# Predictions of a model fitted to DFT for materials that may not exist (not calculations)

compound	symmetry	functional	estimated E_gap [eV]
C14H12INO2S	P-1	ML-HSE	3.80